These calculated values have been blurred a little, so none is exact.

For a system consisting of SrMg2As2(10-11) (P-3m1) with a niobium gallium carbide (0001) (P63/mmc) overlayer (remark: this method failed a lab check: a barrier's change between two metals on one substrate), the approximate r2SCAN+rVV10 with HSE06 band edges p-type barrier height is 1.4 eV.
The approximate r2SCAN functional places the transition level ε(2−/1−) measured from the VBM for a nearest-neighbor H(i)–Ga(Al) pair in corundum (Al2O3) (remark: some electrons of Ga_Al–H_i(-2) may be the host's own) at about 7.03 eV.
For Si0.5Ge0.5 on (001) Si with Zn substitution for either Ge or Si at the interface (sheet concentration of 1.69×10¹⁴ atoms/cm²) (remark: the alloy is an ordered stand-in), the E_rel (Si site, Si0.5Ge0.5 interior, main interface site = 0) expected from approximate r2SCAN is -0.1 eV.
For Au migration by the interstitial mechanism in HfSiO4 (I41/amd, zircon-type, charge -1), we find the approximate r2SCAN upper bound to the energy barrier for migration in three dimensions to be 1.0 eV.
For a nearest-neighbor Y(Al)–Li(Al) pair in wurtzite AlN, the pair binding energy for Li(Al)[2−] + Y(Al)[0] -> (Li(Al)–Y(Al))[2−] (isolated defects minus complex) at the approximate r2SCAN level of theory is 0.01 eV.
